Surrogate-model predictions

- Cu₃Au(111) (Pm3̄m) grown on CrSb(0001) (P6₃/mmc): ML-r2SCAN+rVV10 separation work 2.3 J m-2
- P-3m1 SrZn2P2(10-11) on P-3m1 CaMg2Bi2(0001): ML-r2SCAN+rVV10 separation work 0.8 J m-2
- V₂GaC(0001) (P6₃/mmc) grown on Ti₅Si₃(101̄0) (P6₃/mcm): ML-r2SCAN+rVV10 separation work 4.9 J m-2
- LaRh₂(111) (Fd3̄m) grown on Pt₃Ge(211) (I4/mcm): ML-r2SCAN+rVV10 separation work 3.6 J m-2
- ZnO₂H₂(001) (P2₁2₁2₁) grown on BAs(110) (F4̄3m): ML-r2SCAN+rVV10 separation work 1.9 J m-2
- HoAuSn(110) (F4̄3m) grown on CdAs₂O₆(101̄0) (P3̄1m): ML-r2SCAN+rVV10 separation work 3 J m-2
- Ta₂C(011̄1) (P3̄m1) grown on AlP(110) (F4̄3m): ML-r2SCAN+rVV10 (remark: this method failed a lab check: work of separation) separation work 2.2 J m-2
- PtSe₂(0001) (P3̄m1) grown on TaSi₂(101̄0) (P6₄22): ML-r2SCAN+rVV10 separation work 1.3 J m-2
- P63/mmc Ti2GaN(0001) on P63mc CdS(0001)B: ML-r2SCAN+rVV10 (remark: this method failed a lab check: work of separation) separation work 3.8 J m-2
- YB₆(110) (Pm3̄m) grown on InS(100) (Pnnm): ML-r2SCAN+rVV10 (remark: this method failed a lab check: work of separation) separation work 1.1 J m-2
- SrRuO₃(100) (Pnma) grown on CoGa(110) (Pm3̄m): ML-r2SCAN+rVV10 separation work 1.9 J m-2
- NiAl(110)/Sc-terminated aluminium diboride-structured ScB₂(0001): ML-r2SCAN+rVV10 (remark: this method has passed no lab check, and failed one on pairs that react) ideal work of separation (W_sep) 3.3 J m-2
- AgMg(110)/TaN-terminated ε-Fe2N-structured Ta₂N(1̄21̄1): ML-r2SCAN+rVV10 (remark: this method has passed no lab check, and failed one on pairs that react) ideal work of separation (W_sep) 2.3 J m-2
- Ga₂Te₅(101) (I4/m) grown on La₂O₂S(011̄1) (P3̄m1): ML-r2SCAN+rVV10 separation work 0.4 J m-2
- Ni₃Sn₄(100) (C2/m) grown on Fe(110) (Im3̄m): ML-r2SCAN+rVV10 separation work 3.3 J m-2
- Rh(111) (Fm3̄m) grown on NaF(100) (Fm3̄m): ML-r2SCAN+rVV10 (remark: this method failed a lab check: work of separation) separation work 0.4 J m-2
- Pm-3m ScPt(111) on I4/m Ga2Te5(101): ML-r2SCAN+rVV10 (remark: this method failed a lab check: work of separation) separation work 2.1 J m-2
- Co(0001) on BaF2(111) (fluorite structure): ML-r2SCAN+rVV10 (remark: this method failed a lab check: a work of adhesion's change between two substrates) ideal work of separation (W_sep) 0.5 J m-2
- Ga(010)/monoclinic tungsten trioxide-structured WO₃(001): ML-r2SCAN+rVV10 (remark: this method failed a lab check: a work of adhesion's change between two substrates) ideal work of separation (W_sep) 0.9 J m-2
- HfB₂(101̄1) (P6/mmm) grown on NaMgF₃(001) (Pnma): ML-r2SCAN+rVV10 (remark: this method failed a lab check: work of separation) separation work 1.1 J m-2
- Cu₂ZnSnS₄(100) (I4̄) grown on RbCl(100) (Fm3̄m): ML-r2SCAN+rVV10 separation work 0.1 J m-2
- CuMnAs(001) (P4/nmm) grown on Cs₂PbCl₆(100) (Fm3̄m): ML-r2SCAN+rVV10 (remark: this method failed a lab check: work of separation) separation work 0.4 J m-2
- Fe(111) (Im3̄m) grown on HoRh(111) (Pm3̄m): ML-r2SCAN+rVV10 separation work 3.7 J m-2
- TeO₂(100) (P4₁2₁2) grown on Ba₂ZrS₄(001) (I4/mmm): ML-r2SCAN+rVV10 separation work 0.7 J m-2
- LaMg₃(111) (Fm3̄m) grown on ScPdSb(100) (F4̄3m): ML-r2SCAN+rVV10 (remark: this method failed a lab check: work of separation) separation work 1.9 J m-2
- Ti₂AlN(0001) (P6₃/mmc) grown on ZrSi(010) (Cmcm): ML-r2SCAN+rVV10 separation work 4.6 J m-2
- Ir₄Si₅(001) (P2₁/m) grown on Mg(101̄0) (P6₃/mmc): ML-r2SCAN+rVV10 separation work 2.3 J m-2
- ThSe₂(101) (Pnma) grown on AlO₂H(100) (Pnma): ML-r2SCAN+rVV10 separation work 0.4 J m-2
- LaRu₂(110) (Fd3̄m) grown on RbSmO₂(101̄4) (R3̄m): ML-r2SCAN+rVV10 (remark: this method failed a lab check: work of separation) separation work 1.4 J m-2
- AuZn(110) (Pm3̄m) grown on Mg(0001) (P6₃/mmc): ML-r2SCAN+rVV10 separation work 2.1 J m-2
- HfO₂(100) (P4₂/nmc) grown on ZrO₂(110) (Fm3̄m): ML-r2SCAN+rVV10 separation work 3.7 J m-2
- Fd-3m ScNi2(111) on Pm-3m TiIr3(111): ML-r2SCAN+rVV10 separation work 4.9 J m-2